# Output of a DFT surrogate for known or invented materials

With ML-r²SCAN+rVV10, we obtain for Sb4O5I2 (No. 14) an estimated band gap of 2.27 eV.

Calculations on a MoB/GaN (0001) Schottky junction with ML-r2SCAN yield an interface energy of 2.25 J/m².

With ML-r²SCAN+rVV10 with HSE06 band edges, we obtain for the ZrN (100)/1L GaS contact (remark: this method failed a lab check) an electron barrier of 0.43 eV.

With ML-HSE06, we obtain for Tm on the Ag site in AgInOSe₂Si₂ (Cc) (remark: further charges may be stable; 4f levels left out) a transition level above valence band (+1/0) of 1.04 eV.

With ML-r²SCAN with hybrid band edges, we obtain for amorphous Sc0.6Si0.4O1.46N0.16 on Si (remark: a learned potential made the glass; this method failed a lab check) an electron barrier of 1.86 eV.

Calculations on a Mo2GaC (0001)/NaI (100) stack with ML-r²SCAN+rVV10 with HSE06 band edges (remark: this method failed a lab check) yield an electron barrier of 0.85 eV.

With ML-r2SCAN, we obtain for the (0001) surface of YRu3Si2 (No. 191) a work function of 4.14 eV.

Calculations on Lu2InNi3 (I4mm) with ML-r2SCAN yield a formation energy of -0.41 eV per atom.

With ML-r2SCAN, we obtain for cubic Mg3B7O13Br boracite an estimated band gap of 6.68 eV.

With ML-r2SCAN, we obtain for Ta8Mn3N9 (P21/c) a formation energy of -1.09 eV per atom.

Calculations on a FePt/InAs (110) Schottky junction with ML-r²SCAN with HSE06 band edges (remark: this method failed a lab check) yield an electron barrier of -0.41 eV.

Calculations on Al3V6CrGa2 (No. 146) with ML-r²SCAN, quasi-harmonic to first order yield a mean linear thermal expansion at 300 K by r2SCAN of 10.5 10⁻⁶/K.

With ML-r2SCAN, we obtain for Na3Mn3CrS8 (No. 166) a formation energy of -1.09 eV per atom.

Calculations on ZrGe2 (001)/NdHg (110) with ML-r²SCAN+rVV10 (remark: this method failed a lab check) yield a work of separation of 2.07 J/m².

With ML-RPBE, we obtain for the (103) surface of Hf2RhH2 (No. 139) an adsorption energy of H by RPBE of -0.48 eV.

With ML-r²SCAN+U, we obtain for GaTaO4 (No. 13) an electron effective mass of 1.14 electron masses.

Calculations on GaAs/In0.3125Al0.6875P on In0.625Al0.375As(001) with ML-HSE06 + SOC (remark: this method failed a lab check) yield an electron barrier from the first layer into the second of 0.32 eV.

Calculations on CrSnTaO6 (No. 102) with ML-r2SCAN yield a bulk modulus of 227 GPa.

With ML-r²SCAN+rVV10, we obtain for the (010) surface of Ra2NbN3 (No. 15) an ionization energy of 2.12 eV.

With ML-r2SCAN, we obtain for Ca2Cu(AsO4)2·2H2O (P21/c) a bulk modulus of 75 GPa.

With ML-r²SCAN with HSE06's shift, we obtain for melt-quenched amorphous Hf24.2Sr18.1Y4.2O15N38.5 (remark: a learned potential made the glass; this method failed a lab check) an estimated Tauc gap of 2.85 eV.

With ML-r2SCAN, we obtain for amorphous cobalt-manganese-boron (42 at.% Co, 36 at.% Mn and 22 at.% B) (remark: a learned potential made the glass) a formation energy of -0.04 eV/atom.

Calculations on the (10-10) surface of BaTi4Sn3PdRh3 (No. 189) with ML-r2SCAN yield a work function of 3.66 eV.

With ML-r²SCAN+rVV10, we obtain for Ba2Sr3Sb4 (No. 10) (remark: without LO-TO splitting) a highest zone-center phonon of 173 cm⁻¹.

Calculations on pyrochlore Tm2Ti2O7 (300 K) with ML-r2SCAN yield an isotopically pure lattice thermal conductivity of 1.68 W/(m K).

Calculations on a Nb5Si3/4H-SiC (0001) Schottky junction with ML-r²SCAN with HSE06 band edges (remark: this method failed a lab check) yield an electron barrier of 1.27 eV.

Calculations on a film of Sr2NBr (0001) on BaAgP (0001) with ML-r²SCAN+rVV10 with HSE06 band edges yield a valence offset (film less substrate) of -2.53 eV.

Calculations on La3Hf3Ga5N10 (P-1) with ML-r2SCAN yield a bulk modulus of 157 GPa.

With ML-r²SCAN with HSE06 band edges, we obtain for O on Se's site in CuMg2GaSe4 (I-42m) (in the growth that favours it most) (remark: further charges may be stable) a formation energy with Fermi level in mid gap of 1.38 eV.

Calculations on TlGa(SO4)2F2 (No. 14) with ML-r²SCAN+rVV10 yield an electron effective mass of 0.81 electron masses.

With ML-r²SCAN+U, we obtain for Zr2Nb3VO8 (No. 65) a shear modulus of 96 GPa.

Calculations on C18H20Sb4O6 (No. 2) with ML-r²SCAN+rVV10 yield a hole mass of 3.5 m_e.